Estimates, from a fitted model

For each compound: ML-estimated ΔH_f [eV/atom]; ML-estimated volume per atom [Å³]
KAl2 | -0.05, 26.2
Mg2VHO5 [Pnnm] | -2.55, 10.65
GaClO | -1.89, 18.45
Cs2RbLaCl6 | -2.45, 38.8
Cd4S | -0.21, 23.1
LuRh5 | -0.29, 16.09
Ge2Cu3 | -0.01, 13.96
Si6Br4O2 | -0.89, 24.8
Li6ZnS4 [P63mc] | -1.43, 16.16
Ge0.7Ru0.3S1.95 | -0.43, 22.6
Ho3O2 | -2.50, 17.34
Fe3O | -0.54, 11.06
SbBrO [Pnma] | -1.12, 22.7
RbSrTaHF7 | -3.17, 14.85
Li2Mg3F8 | -3.70, 10.31
Ni3F8 | -1.91, 11.08
AlCr3 | -0.15, 12.56
La12BaO19 | -3.70, 16.95
V2SiO7 | -2.52, 13.22
Cs8GeS6 [F-43m] | -1.29, 37.7
AlSbSBr2Cl6 | -0.96, 30.1
Ba4NbCrO8 | -3.04, 15.71
MnN2O5S | -1.03, 13.17
NaZn | -0.01, 23.7